In place of calculations or measurements, all entries below give a machine-learned model's estimate of what the named method would yield. Some random noise has been added.

In the ML-estimated r2SCAN+rVV10 description of W(110)/LaScO3(100) (orthorhombic perovskite structure) with an amount of Cl equivalent to 1 ML between film and substrate (remark: this method failed a lab check: a work of adhesion's change between two substrates), the relaxed interfacial work of separation is 1.15 J/m².
With exchange and correlation described by ML-estimated r2SCAN, the solute segregation energy (energy with the dopant at its preferred interface site less that with it in the semiconductor) for one Zn atom in an interstitial position where ScCo (relaxed from COD 1523971) meets Si(110) (remark: an idealized interface) is about -2.35 eV.
[ML-estimated r2SCAN] The relaxed work of separation (impurity left on the energetically preferred surface) for the Rh(111)/PdCoO2(01-12) (delafossite structure) stack with C at an areal density of 13.1 nm^-2 between the layers (remark: not checked against measurements) is 1.1 J/m².
According to ML-estimated r2SCAN, the separation energy per unit area (after relaxation, impurity kept on the side that minimizes the energy) for Ir(001) in contact with ReO3(110) (rhenium trioxide structure) across an interface containing F at a coverage of 0.88 ML (remark: not checked against measurements) equals about 0.44 J/m2.
Based on ML-estimated r2SCAN, the relaxed work of separation (impurity left on the energetically preferred surface) for a film of Cr(110) on B-ended aluminium diboride-type ScB2(11-21) with 9.5 Cr atoms per square nanometre at the interface (remark: not checked against measurements) is estimated at about 4.3 J/m2.
Entry for the 1NN complex of a single O atom replacing F with substitutional P on the F site in fluorite CaF2: ML-estimated HSE06 neutral binding energy (referenced to the two isolated neutral defects, positive if pairing is favoured) = 2.6 eV.
Modelling an overlayer of Pb(111) on Ti-ended Ti2AlC(0001) (211 MAX structure) with 4.1 atoms of S per square nanometre at the buried interface (remark: this method has passed no lab check, and failed one on pairs that react) with ML-estimated r2SCAN+rVV10, one finds that the film-substrate work of separation (including relaxation, with the impurity remaining on the surface where it is more stable) is 1.0 J/m2.
Checked the ML-estimated HSE06 defect binding energy (pair and separate parts all uncharged, positive means bound) for TiO2 (P42/mnm) containing Re occupying one Ti site and an extra N atom between lattice sites as nearest neighbours and got 1.4 eV.
Modelling a pair of adjacent defects in C (Fd-3m) comprising one B atom in place of a host C atom and a substitutional Ti atom with ML-estimated HSE06, one finds that the binding energy (energy released when two neutral defects form a neutral pair) is 1.96 eV.
ML-estimated HSE06 predicts the binding energy (separated minus paired, all defects neutral) for the nearest-neighbour configuration of Hf at an interstitial site and one Mo atom in an interstitial position in In2O3 to be -0.1 eV.
[ML-estimated r2SCAN] The segregation energy per dopant atom for the Nb_i defect at the interface of Mo on Ge(001) (remark: an idealized interface) is about -2.7 eV.
We consider the Zn_Si substitutional defect where IrGe meets SiGe(110) (remark: an idealized interface), for which the ML-estimated r2SCAN interfacial dopant segregation energy is about -1.2 eV.
Entry for a pair of adjacent defects in AlAs comprising the Si_As substitutional defect and the Ge-on-Al substitution: ML-estimated HSE06 neutral-state binding energy = 2.0 eV.
Turning to Co(0001) on CeO2(111) (fluorite structure) with H at a coverage of 0.43 ML between them (remark: not checked against measurements), the ML-estimated r2SCAN work of separation (relaxed separated slabs minus the joined interface, per unit area, with the impurity on its preferred side) amounts to about 1.0 J/m².
